Machine-learning estimates, not calculations

tetragonal Ta2Si (101)/orthorhombic ZnSb (010) interface; ML-r2SCAN+rVV10 (remark: this method failed a lab check: work of separation); work of separation: 2.41 J/m²
hexagonal Tm (10-11)/cubic YbHg (100) interface; ML-r2SCAN+rVV10; work of separation: 2.43 J/m²